Surrogate-model predictions

* m-HfO2, complex of a substitutional C impurity at the O site and interstitial vanadium: ML-hybrid DFT (HSE06) pairing energy (> 0 is attractive) for (C_O-vanadium_i)⁵⁺ formed from C_O³⁺ + vanadium_i²⁺ -0.42 eV
* corundum (Al2O3), Cl-on-O substitution next to vanadium in an interstitial position: surrogate HSE06 hybrid DFT binding energy (positive if they attract) (Cl_O(+1) + vanadium_i(+2) → Cl_O–vanadium_i(+3)) -0.7 eV